Estimates from a network trained on simulations for materials that may not exist (not calculations):

YRh$_2$IrC (212) (P4/mmm) was studied in ML-r2SCAN+rVV10, where its work function equals 4.08 eV.
Within ML-DFT-r2SCAN, Zr$_3$As (101) (Pnma) is found to have a work function of 3.49 eV.
Within ML-DFT-r2SCAN, BaMg$_2$Si$_2$ (10$\bar{1}$) (P2$_1$/m) is found to have a work function of 2.87 eV.
VCo$_3$W$_2$ (102) (P2/m) was studied in ML-DFT-r2SCAN, where its work function equals 4.65 eV.